Learned estimates of DFT results for materials that may not exist (not calculations):

- calcium mercury titanium oxide (CaHgTi<sub>2</sub>O<sub>6</sub>) [R3, No. 146]: ML-HSE06 electronic permittivity 5.09
- YOF [Pnma, No. 62]: ML-r2SCAN electronic permittivity 3.26